{"compound": "P63/mmc MoTe2(0001) on Pnma Sr2Si(100)", "method": "ML-r²SCAN+rVV10", "remark": "this method failed a lab check", "interface separation energy [J/m²]": 0.61}